Crystal	Space group	Functional	Remark	Top optical phonon [cm⁻¹]
La3InO6	Cmc21	ML-r²SCAN+U	without LO-TO splitting	575
C12Li24IAgO6	R-3	ML-r²SCAN+rVV10	without LO-TO splitting	1593
LaSc12CrTe2N4O3	P4/nmm	ML-r²SCAN	without LO-TO splitting	555
Bi2ZnIrO6	P21/c	ML-PBEsol+U	without LO-TO splitting	615
ZrP2S6	P42/m	ML-r²SCAN	without LO-TO splitting	624
SrCdS2	Pnma	ML-r²SCAN	without LO-TO splitting	325
BO (boron monoxide)	Imm2	ML-r²SCAN	without LO-TO splitting	1360
Y5GeS4	I4/m	ML-r²SCAN	without LO-TO splitting	285
Ba2Cu2Te2S	C2/m	ML-r²SCAN+rVV10	without LO-TO splitting	272
scheelite-type terbium vanadate	-	ML-r²SCAN	without LO-TO splitting	866
CsNaCa4SiAs2	P2/m	ML-r²SCANh	without LO-TO splitting	282
KSeS	P312	ML-r²SCAN+rVV10	without LO-TO splitting	442
Ba2VS4	Pnma	ML-r²SCAN+rVV10	without LO-TO splitting	483
Mg2TeS	R3m	ML-r²SCAN+rVV10	without LO-TO splitting	342
YPaO4	P3	ML-r²SCAN	without LO-TO splitting	643
Mg5Se4S	Immm	ML-r²SCAN	without LO-TO splitting	307